1L-GeSe in contact with PdTe₂ by ML-r²SCAN+rVV10 with HSE06 band edges (remark: this method failed a lab check) => electron barrier 1.3 eV
AgCu2PSe4 in I-42m, Se vacancy, in the growth that favours it most by ML-r²SCAN+rVV10 with HSE06 band edges (remark: further charges may be stable) => formation energy with Fermi level in mid gap 1.2 eV